ML estimates for known or invented materials (not simulated directly)

With ML-r²SCAN+rVV10, we obtain for K2NaRhBr6 (P-3m1) an energy spacing of the two uppermost valence bands of 0.00 eV. With ML-r²SCAN+rVV10, we obtain for a film of marcasite-type CuSe2(010) on orthorhombic Sb2S3(100) a shortest nearest-neighbor distance across the interface of 3.1 Å. With ML-r²SCAN+rVV10, we obtain for a film of γ-Bi2MoO6(100) on pyrochlore Ca2Ta2O7(110), lattice match 2 an interfacial dipole of 0.6 eV. With ML-r²SCAN, we obtain for MnMoO4 (Pnma) a stiffness coefficient c33 of 89 GPa. Calculations on CrAuCl6 (R-3) with ML-r²SCAN yield a vibrational free energy at 600 K of -147 meV per atom. Calculations on the point defect O_I in WOI4 (I4) with ML-r²SCAN+rVV10 with HSE06 band edges (remark: further charges may be stable) yield a donor ionization energy (+/0) of 0.6 eV. Calculations on Ta6GaSi (Pm-3) with ML-r²SCAN yield an ε_2^inter(1.5 eV) of 28. Calculations on MnSiOBr (Pca21) with ML-r²SCAN+U and HSE06 yield a stiffness coefficient c12 of 14 GPa.